Rough figures, taken from calculations and perturbed at random

According to approximate HSE06 hybrid DFT, F on O's site next to a vacancy of O in α-Al2O3 in R-3c has a (+1/0) donor level above the valence band of 6.91 eV.